Approximate values from a learned model for materials that may not exist (not first-principles results):

Crystal, Method, Remark, Predicted energy gap excluding band tails [eV]
amorphous Si16As25Sb25Te21Se13, ML-r2SCAN+D3, a learned potential made the glass, 1.20